Estimated by a model fitted to DFT

hexagonal SrIn<sub>2</sub>P<sub>2</sub> (0001)/orthorhombic Ag<sub>2</sub>O<sub>3</sub> (110) junction by estimated r2SCAN+rVV10 → work of separation 3.34 J/m²
P4/mmm NbRu(101) on R-3m KNdS2(10-11) by estimated r2SCAN+rVV10 (remark: this method failed a lab check: work of separation) → work of separation 1.3 J/m²
Fm-3m TaN(100) on Fm-3m Ni(100) by estimated r2SCAN+rVV10 → work of separation 3.35 J/m²
Pnma PrScO3(101) on Fd-3m ZnCr2O4(100) by estimated r2SCAN+rVV10 → work of separation 2.75 J/m²
cubic NbC (100)/trigonal Sb<sub>2</sub>Te (0001) junction by estimated r2SCAN+rVV10 → work of separation 0.68 J/m²
oP<sub>10</sub>-CrB<sub>4</sub> (001)/rhombohedral ZnPtF<sub>6</sub> (01-12) junction by estimated r2SCAN+rVV10 (remark: this method failed a lab check: work of separation) → work of separation 2.03 J/m²
tetragonal NbPd<sub>3</sub> (001)/orthorhombic ZrGe<sub>2</sub> (010) junction by estimated r2SCAN+rVV10 → work of separation 4.73 J/m²
P-31m SrSb2O6(11-20) on R3m InSe(0001) by estimated r2SCAN+rVV10 → work of separation 0.31 J/m²
cubic TiIr<sub>3</sub> (111)/B2 LiTl (110) junction by estimated r2SCAN+rVV10 → work of separation 2.87 J/m²
cubic FeCo (110)/monoclinic LaNbO<sub>4</sub> (22-1) junction by estimated r2SCAN+rVV10 (remark: this method failed a lab check: work of separation) → work of separation 1.28 J/m²
orthorhombic Pd<sub>3</sub>S (001)/cubic LaZn (110) junction by estimated r2SCAN+rVV10 → work of separation 3.45 J/m²
tetragonal Cu<sub>2</sub>HgSiTe<sub>4</sub> (001)/cubic NaCl (100) junction by estimated r2SCAN+rVV10 → work of separation 0.24 J/m²
Pm-3m MgPd(100) on Cmcm Zr3AlN(021) by estimated r2SCAN+rVV10 → work of separation 4.07 J/m²
monoclinic Pt<sub>5</sub>Se<sub>4</sub> (001)/hexagonal Zr<sub>5</sub>Al<sub>3</sub>C (10-10) junction by estimated r2SCAN+rVV10 → work of separation 2.77 J/m²
cubic YMg (100)/tetragonal Sn (100) junction by estimated r2SCAN+rVV10 → work of separation 2.33 J/m²
P63/mmc Hf3Al3C5(0001) on Pm-3m RuAl(100) by estimated r2SCAN+rVV10 → work of separation 5.09 J/m²
P-3m1 TiTe2(0001) on I41md TaAs(103) by estimated r2SCAN+rVV10 → work of separation 0.41 J/m²
Pbcn FeAl3Si2(001) on F-43m NbFeSb(100) by estimated r2SCAN+rVV10 (remark: this method failed a lab check: work of separation) → work of separation 3.4 J/m²
cubic LaMg (110)/monoclinic ZrO<sub>2</sub> (110) junction by estimated r2SCAN+rVV10 (remark: this method failed a lab check: work of separation) → work of separation 1.53 J/m²
orthorhombic Pd<sub>3</sub>B (001)/zinc-blende BN (110) junction by estimated r2SCAN+rVV10 (remark: this method failed a lab check: work of separation) → work of separation 1.28 J/m²
face-centered cubic Pb (100)/orthorhombic CdP<sub>2</sub> (010) junction by estimated r2SCAN+rVV10 (remark: this method failed a lab check: work of separation) → work of separation 0.65 J/m²
cubic Xe (110)/M'-type GdTaO<sub>4</sub> (010) junction by estimated r2SCAN+rVV10 → work of separation 0.15 J/m²
hexagonal Ti<sub>2</sub>GaC (0001)/high-temperature BaSiO<sub>3</sub> (001) junction by estimated r2SCAN+rVV10 (remark: this method failed a lab check: work of separation) → work of separation 1.09 J/m²
double perovskite Ca<sub>3</sub>WO<sub>6</sub> (001)/cubic RuS<sub>2</sub> (100) junction by estimated r2SCAN+rVV10 → work of separation 1.13 J/m²
α-V<sub>3</sub>S (101)/cubic InP (110) junction by estimated r2SCAN+rVV10 (remark: this method failed a lab check: work of separation) → work of separation 2.48 J/m²
P-3m1 Ta2C(01-11) on Pmmn RuB2(110) by estimated r2SCAN+rVV10 → work of separation 4.36 J/m²
Al(001) on Nb-ended Nb2AlC(0001) (211 MAX structure) by estimated r2SCAN+rVV10 (remark: this method has passed no lab check, and failed one on pairs that react) → work of separation 4.34 J/m²
P63/mmc Cd(0001) on Fd-3m ZrW2(100) by estimated r2SCAN+rVV10 → work of separation 2.98 J/m²
face-centered cubic Al (100)/monoclinic NdS<sub>2</sub> (100) junction by estimated r2SCAN+rVV10 (remark: this method failed a lab check: work of separation) → work of separation 1.04 J/m²
Im-3m Nb(111) on P-3m1 SiTe2(0001) by estimated r2SCAN+rVV10 → work of separation 3.26 J/m²
Pnma TiSi(110) on R-3m BaGeF6(01-12) by estimated r2SCAN+rVV10 (remark: this method failed a lab check: work of separation) → work of separation 0.98 J/m²
BaNiO3 (11-20) [P6_3/mmc] covered by V3Si (100) [Pm-3n] by estimated r2SCAN+rVV10 (remark: this method failed a lab check: work of separation) → work of separation 4.47 J/m²